Estimates for ideal, clean interfaces

a loellingite FeAs2(010)/orthorhombic Ba2PdF6(100) stack was studied in ML-r²SCAN+rVV10, where its work of separation equals 0.65 J/m².

Within ML-r²SCAN+rVV10, a hexagonal V2AlC(10-10)/tetragonal CdGeAs2(110) stack (remark: this method failed a lab check: work of separation) is found to have a work of separation of 1.3 J/m².

Within ML-r²SCAN+rVV10, Pd(001) in contact with CaTiO3(100) (orthorhombic perovskite structure) (remark: this method failed a lab check: a work of adhesion's change between two substrates) is found to have a work of separation of 1.09 J/m².

Within ML-r²SCAN+rVV10, a hexagonal CaAgAs(10-10)/tetragonal PrOBr(001) stack is found to have a work of separation of 0.46 J/m².

a half-Heusler LiAlSi(100)/orthorhombic SrSnO3(010) stack was studied in ML-r²SCAN+rVV10, where its work of separation equals 3.15 J/m².

a tetragonal YSi2(001)/cubic LaRu2(111) stack was studied in ML-r²SCAN+rVV10, where its work of separation equals 3.01 J/m².

Within ML-r²SCAN+rVV10, a fcc Ac(111)/tetragonal BaTiO3(100) stack (remark: this method failed a lab check: work of separation) is found to have a work of separation of 2.34 J/m².

Within ML-r²SCAN+rVV10, P63/mmc Cr2AlC(0001) on P2/c MgWO4(010) (remark: this method failed a lab check: work of separation) is found to have a work of separation of 1.48 J/m².

Within ML-r²SCAN+rVV10, Cu(111) in contact with SrHfO3(001) (orthorhombic perovskite structure) (remark: this method failed a lab check: a work of adhesion's change between two substrates) is found to have a work of separation of 1.15 J/m².

Within ML-r²SCAN+rVV10, a hexagonal Co(0001)/chalcopyrite MgGeP2(101) stack (remark: this method failed a lab check: work of separation) is found to have a work of separation of 2.27 J/m².

Within ML-r²SCAN+rVV10, a tetragonal Ba2ZrO4(001)/cubic MgAl2O4(100) stack is found to have a work of separation of 1.46 J/m².

a tetragonal BaMoO4(101)/tetragonal BaAl2Te4(100) stack was studied in ML-r²SCAN+rVV10, where its work of separation equals 0.19 J/m².

Within ML-r²SCAN+rVV10, a monoclinic Sr2B2O5(001)/orthorhombic Bi2SiO5(100) stack is found to have a work of separation of 1.23 J/m².

Within ML-r²SCAN+rVV10, an orthorhombic V6Si5(110)/rhombohedral ZnGeO3(0001) stack (remark: this method failed a lab check: work of separation) is found to have a work of separation of 1.25 J/m².

Within ML-r²SCAN+rVV10, Pnma IrSi(011) on P-31m CaSb2O6(10-11) (remark: this method failed a lab check: work of separation) is found to have a work of separation of 2.32 J/m².

Within ML-r²SCAN+rVV10, an orthorhombic CoGe2(111)/rhombohedral Zr3O(10-11) stack is found to have a work of separation of 3.32 J/m².